Machine-learning estimates, not calculations

crystal	theory	remark	work of separation [J/m²]
NbAs2(20-1) [C2/m]/PdGe(111) [Pnma] junction	ML-r²SCAN+rVV10	-	2.2
InSbS3(001) [Pnma]/GaSe(0001) [P-6m2] junction	ML-r²SCAN+rVV10	-	0.2
I4/mmm Hf3Te2(001) on Fm-3m Cu(111)	ML-r²SCAN+rVV10	-	0.9
I4/mcm KInTe2(100) on F-43m CuI(111)A	ML-r²SCAN+rVV10	-	0.4
ScNi2(100) [Fd-3m]/MnGa(001) [P4/mmm] junction	ML-r²SCAN+rVV10	-	3.7
HfSiS(001) [P4/nmm]/CuBS2(110) [I-42d] junction	ML-r²SCAN+rVV10	this method failed a lab check: work of separation	0.3
SrSn(111) [Cmcm]/ZnSiAs2(110) [I-42d] junction	ML-r²SCAN+rVV10	this method failed a lab check: work of separation	1.2
Sr(111) coating on C-terminated antiperovskite-structured Ti3AlC(001)	ML-r²SCAN+rVV10	this method has passed no lab check, and failed one on pairs that react	1.4
Ti3B4(001) [Immm]/SiC2N4(110) [Pn-3m] junction	ML-r²SCAN+rVV10	this method failed a lab check: work of separation	1
MoO2(001) [P4_2/mnm]/PdHg(101) [P4/mmm] junction	ML-r²SCAN+rVV10	-	1.4
Ta5B6(010) [Cmmm]/HfB2(0001) [P6/mmm] junction	ML-r²SCAN+rVV10	-	6.3
LaRh2(110) [Fd-3m]/Ca3PN(110) [Pm-3m] junction	ML-r²SCAN+rVV10	this method failed a lab check: work of separation	1.9
CuSe2(101) [Pnnm]/HfN(100) [Fm-3m] junction	ML-r²SCAN+rVV10	-	2.4
LaOBr(001) [P4/nmm]/SrZn2As2(10-11) [P-3m1] junction	ML-r²SCAN+rVV10	-	0.3
Ag2BaSnS4(100) [I222]/As2Te3(001) [C2/m] junction	ML-r²SCAN+rVV10	-	0.3
TiSi2(010) [Fddd]/Nb4N5(100) [I4/m] junction	ML-r²SCAN+rVV10	-	2.4
Os(0001) [P6_3/mmc]/Hf2Si(001) [I4/mcm] junction	ML-r²SCAN+rVV10	-	5.2
LaCuOSe(102) [P4/nmm]/Cu3TaTe4(110) [P-43m] junction	ML-r²SCAN+rVV10	-	0.6
Nb3Te(111) [Pm-3n]/SnSe2(0001) [P-3m1] junction	ML-r²SCAN+rVV10	this method failed a lab check: work of separation	3.2
Zr(0001) coating on Si3N4(10−10) (α-silicon nitride type)	ML-r²SCAN+rVV10	this method failed its lab check	3.6
Au(100) [Fm-3m]/LaYO3(100) [Pnma] junction	ML-r²SCAN+rVV10	this method failed a lab check: work of separation	1.1
Im-3m Mo(111) on Pm-3m NdHg(111)	ML-r²SCAN+rVV10	-	3.2
HfB2(10-11) [P6/mmm]/TiGe2(010) [Fddd] junction	ML-r²SCAN+rVV10	-	2.8
Nd(0001) [P6_3/mmc]/Li2O(111) [Fm-3m] junction	ML-r²SCAN+rVV10	this method failed a lab check: work of separation	0.5
I4/mmm TiAl3(001) on Fd-3m LaRu2(100)	ML-r²SCAN+rVV10	-	3.9
P-3c1 Mg4Ta2O9(0001) on R-3m KLaS2(0001)	ML-r²SCAN+rVV10	-	0.7
Pt2Si3(10-10) [P6_3/mmc]/KMgF3(100) [Pm-3m] junction	ML-r²SCAN+rVV10	this method failed a lab check: work of separation	0.6
Pr2O3(100) [Ia-3]/BiInO3(110) [Pna2_1] junction	ML-r²SCAN+rVV10	-	2
La(110) [Fm-3m]/MoP(10-10) [P-6m2] junction	ML-r²SCAN+rVV10	-	3.3
Nb21S8(100) [I4/m]/PaN(100) [Fm-3m] junction	ML-r²SCAN+rVV10	-	3
Pt(111) [Fm-3m]/YP(100) [Fm-3m] junction	ML-r²SCAN+rVV10	-	2.8
Fm-3m Pd(100) on P21/c Bi2O3(010)	ML-r²SCAN+rVV10	this method failed a lab check: work of separation	1